ML-r2SCAN+U gives YMnCrO₆ (P3̄1c) a predicted band gap of 0.3 eV.
ML-HSE06 hybrid DFT predicts that Pt(NH₃)₂HV₂O₇·3H₂O (P1̄) has a predicted band gap of 3.5 eV.
ML-r2SCAN meta-GGA gives ordered Cd₀.₅Zn₀.₅GeSb₂ (I4̄) an electronic permittivity by r2SCAN of 19.
ML-r2SCAN+rVV10 predicts that BaSr4CaMg2S8 (Pnma) has a hole mass of 1.4 m_e.
ML-r2SCAN meta-GGA gives the Cu host with Sr solute at T = 750 K a free energy of segregation to grain boundaries of -1.9 eV.
ML-r2SCAN meta-GGA predicts that crystalline VScC2 on amorphous ZrO2 with 7 O/nm² between them (remark: a learned potential made the glass; this method failed a lab check) has an effective work function of 3.8 eV.
ML-r2SCAN and r2SCAN+rVV10 predicts that Ba₂LaInTe₄ (P2/m) has a static dielectric constant of 19.
ML-r2SCAN meta-GGA predicts that ScV on amorphous ZrO2 (remark: a learned potential made the glass; this method failed a lab check) has an effective work function of 3.6 eV.